Surrogate-model predictions

Calculations on the BaTiO3(11-20) [R3m]/Cu2SiSe3(010) [Cc] interface with surrogate r²SCAN+rVV10 yield an ideal work of separation of 1.5 J m-2. With surrogate r²SCAN+rVV10, we obtain for Fm-3m PtSn2(111) on P63/mmc MoS2(0001) (remark: this method failed a lab check: work of separation) an ideal work of separation of 0.4 J m-2. Calculations on Ir(111)/CoSi2(111) with surrogate r²SCAN+rVV10 (remark: this method has passed no lab check, and failed one on pairs that react) yield an ideal work of separation of 4.4 J m-2. With surrogate r²SCAN+rVV10, we obtain for the WB2(0001) [P63/mmc]/CaMg2As2(0001) [P-3m1] interface (remark: this method failed a lab check: work of separation) an ideal work of separation of 1.9 J m-2. Calculations on the V2C(110) [Pbcn]/BaCeO3(001) [Pnma] interface with surrogate r²SCAN+rVV10 (remark: this method failed a lab check: work of separation) yield an ideal work of separation of 2.7 J m-2. Calculations on P4/mmm MnAl(001) on Pa-3 CuS2(100) with surrogate r²SCAN+rVV10 yield an ideal work of separation of 3.4 J m-2. With surrogate r²SCAN+rVV10, we obtain for Fm-3m Al(100) on I4/mmm Dy2O2Te(103) (remark: this method failed a lab check: work of separation) an ideal work of separation of 1.1 J m-2. With surrogate r²SCAN+rVV10, we obtain for I4/mcm Zr2Ni(101) on I41/a SrWO4(112) (remark: this method failed a lab check: work of separation) an ideal work of separation of 1.4 J m-2. Calculations on Ni(001) on BaO(110) (rock salt structure) with surrogate r²SCAN+rVV10 (remark: this method failed a lab check: a work of adhesion's change between two substrates) yield an ideal work of separation of 1.4 J m-2. With surrogate r²SCAN+rVV10, we obtain for Pnna BiNbO4(010) on F-43m GaP(110) an ideal work of separation of 0.4 J m-2. Calculations on P6/mmm YCu5(0001) on F-43m SiC(110) with surrogate r²SCAN+rVV10 (remark: this method failed a lab check: work of separation) yield an ideal work of separation of 3.3 J m-2. With surrogate r²SCAN+rVV10, we obtain for the MgGeP2(001) [I-42d]/PbS(100) [Fm-3m] interface an ideal work of separation of 0.8 J m-2.